Estimates, from a fitted model

Columns: ML-estimated refractive index; ML-estimated thermal conductivity [W/(m K)]; ML-estimated melting point [K]
Pb0.94In0.06Cl2 = 2.19, 0.54, 762
Pb0.63Sn2.37O4 = 2.39, 2.91, 1179
Li2MgH4 = 1.81, 6.2, 778
Cd2PtO4 = 2.47, 4.44, 1558
CaAl2Ge2O8 = 1.64, 2.95, 1789
HfWO4 = 2.33, 5.2, 2149
Tl2Zn2Se3O12 = 1.82, 1.28, 874
Li2Mn2Zn4Si4O15 = 1.67, 2.56, 1491
Br9Rb3Y2 = 1.73, 0.63, 982